ML-r2SCAN gives Sc$_{4}$SiS$_{2}$ (#139) a formation energy from the elements of -1.39 eV per atom.